Rough figures, taken from calculations and perturbed at random.

For AlOCl/InOBr bilayer, the conduction-band offset (AlOCl minus InOBr) expected from approximate r²SCAN+rVV10 with HSE06 band edges is about 3.35 eV.
We report the approximate DFT-r2SCAN charge-state transition level (+1/0) referenced to the VBM for a vacancy in germanium-I (remark: at or just beyond a band edge in HSE06) as about 0.0 eV.
Turning to a Si substitutional on Ga next to a Fe substitutional on Ga in beta-gallium sesquioxide (C2/m, No. 12), the approximate DFT-HSE06 charge-state transition level (+2/+1) referenced to the VBM amounts to 0.3 eV.
The approximate DFT-r2SCAN result for the lowest site segregation energy ΔE<sub>seg</sub> of Ir with Ag in solid solution (850 K) is about -1.02 eV.
Our approximate DFT-HSE06 estimate of the pairing energy (E<sub>F</sub> at midgap, energy released on pairing) for a N-site vacancy next to a Si substitutional on Ga in alpha-gallium mononitride is about -1.6 eV.
Density functional theory with approximate DFT-r2SCAN puts the grain-boundary segregation free energy ΔG<sub>seg</sub> for Rh with Y in solid solution (850 K) at about -1.4 eV.
For Ru with S in solid solution (650 K), we find the approximate DFT-r2SCAN lowest site segregation energy ΔE<sub>seg</sub> to be -1.88 eV.
What does approximate DFT-HSE06 give for the metastable charge-state transition level (+1/0) referenced to the VBM of a S substitutional on O next to a Mg substitutional on Zn in wurtzite zinc monoxide (P6<sub>3</sub>mc, No. 186)? about -0.41 eV.
System: diffusion of the Au<sub>Ag</sub>-V<sub>Ag</sub> complex in fcc metallic silver (Fm-3m, No. 225); functional: approximate DFT-r2SCAN; diffusion activation energy: about 1.45 eV.
